# Predictions of a model fitted to DFT for real and hypothetical materials (not first-principles results)

With ML-r²SCAN, we obtain for the (130) surface of LiGaH4 (space group Cmcm) a tensile surface stress τ averaged over in-plane directions of 0.19 N/m.
With ML-r²SCAN, we obtain for orthorhombic Cu<sub>4</sub>B<sub>3</sub>N<sub>2</sub>(110) surface (space group #63) a tensile surface stress τ averaged over in-plane directions of 0.64 N/m.